According to ML-DFT (r2SCAN), C16H18O3 in P21 has an electronic band gap at the r2SCAN level without SOC of 3.5 eV.
At the ML-DFT (r2SCAN) level, Li2KUTe4 in P2/m, No. 10 shows an electronic band gap at the r2SCAN level without SOC of 0.5 eV.
According to ML-DFT (r2SCAN), C16H17NO4PoZn in P2_1, No. 4 has an electronic band gap at the r2SCAN level without SOC of 2.9 eV.
According to ML-DFT (r2SCAN), Sr2Y7Zn8OF39 in R-3, No. 148 has an electronic band gap at the r2SCAN level without SOC of 5.7 eV.
At the ML-DFT (r2SCAN) level, La2MoO4(TeO3)2 in C2/c, No. 15 shows an electronic band gap at the r2SCAN level without SOC of 3.6 eV.
According to ML-DFT (r2SCAN), FrTaCd3P2O10 in P-3, No. 147 has an electronic band gap at the r2SCAN level without SOC of 2.9 eV.
At the ML-DFT (r2SCAN) level, AgKNa2Cl4 in P2/m, No. 10 shows an electronic band gap at the r2SCAN level without SOC of 3.6 eV.
According to ML-DFT (r2SCAN), Sr2YNbO6 in C2/m, No. 12 has an electronic band gap at the r2SCAN level without SOC of 3.7 eV.
At the ML-DFT (r2SCAN) level, HI in P4/nmm shows an electronic band gap at the r2SCAN level without SOC of 3.6 eV.
According to ML-DFT (r2SCAN), Cs2NiPS4 in Fddd, No. 70 has an electronic band gap at the r2SCAN level without SOC of 0.9 eV.
At the ML-DFT (r2SCAN) level, Au2TeCl6 in P2_1/m, No. 11 shows an electronic band gap at the r2SCAN level without SOC of 2.0 eV.
At the ML-DFT (r2SCAN) level, Rb4HBr2Cl in P2/m shows an electronic band gap at the r2SCAN level without SOC of 4.1 eV.
According to ML-DFT (r2SCAN), YAgOSe in P2_1, No. 4 has an electronic band gap at the r2SCAN level without SOC of 1.7 eV.
At the ML-DFT (r2SCAN) level, GaNb3O9 in P-1, No. 2 shows an electronic band gap at the r2SCAN level without SOC of 3.4 eV.
At the ML-DFT (r2SCAN) level, LiBa2ReO6 in Fm-3m, No. 225 shows an electronic band gap at the r2SCAN level without SOC of 2.3 eV.
At the ML-DFT (r2SCAN) level, Cs6H5I in C2/m shows an electronic band gap at the r2SCAN level without SOC of 3.2 eV.
According to ML-DFT (r2SCAN), NaNbO3 in P4/mbm, No. 127 has an electronic band gap at the r2SCAN level without SOC of 2.1 eV.
At the ML-DFT (r2SCAN) level, Sr2OFCl in C2/m, No. 12 shows an electronic band gap at the r2SCAN level without SOC of 3.8 eV.
At the ML-DFT (r2SCAN) level, Li3(AsF6)Cl2 in C2/m, No. 12 shows an electronic band gap at the r2SCAN level without SOC of 4.1 eV.
According to ML-DFT (r2SCAN), KZnAlAs2 in Cmme, No. 67 has an electronic band gap at the r2SCAN level without SOC of 1.4 eV.
According to ML-DFT (r2SCAN), LiSr2CuAs2 in P-6m2, No. 187 has an electronic band gap at the r2SCAN level without SOC of 0.8 eV.
At the ML-DFT (r2SCAN) level, LuO2H in Pnnm, No. 58 shows an electronic band gap at the r2SCAN level without SOC of 4.6 eV.
At the ML-DFT (r2SCAN) level, RbZn4P3 in P4/mmm, No. 123 shows an electronic band gap at the r2SCAN level without SOC of 0.5 eV.
According to ML-DFT (r2SCAN), KMgBO3 in P2_13, No. 198 has an electronic band gap at the r2SCAN level without SOC of 5.1 eV.
According to ML-DFT (r2SCAN), C11H8N3NiS4 in P-1, No. 2 has an electronic band gap at the r2SCAN level without SOC of 0.6 eV.
At the ML-DFT (r2SCAN) level, C7H4SrFO in P21/c shows an electronic band gap at the r2SCAN level without SOC of 3.1 eV.
At the ML-DFT (r2SCAN) level, RbSnCl2F in P2, No. 3 shows an electronic band gap at the r2SCAN level without SOC of 3.5 eV.
According to ML-DFT (r2SCAN), LiI in P3m1, No. 156 has an electronic band gap at the r2SCAN level without SOC of 5.1 eV.
According to ML-DFT (r2SCAN), CsNaMoS4 in P21/m has an electronic band gap at the r2SCAN level without SOC of 1.7 eV.
According to ML-DFT (r2SCAN), BaZn2Sb2 in Pnma has an electronic band gap at the r2SCAN level without SOC of 0.1 eV.
At the ML-DFT (r2SCAN) level, Zn3PF3 in Pm-3m, No. 221 shows an electronic band gap at the r2SCAN level without SOC of 1.8 eV.
At the ML-DFT (r2SCAN) level, Re12H14P4 in P-1, No. 2 shows an electronic band gap at the r2SCAN level without SOC of 0.7 eV.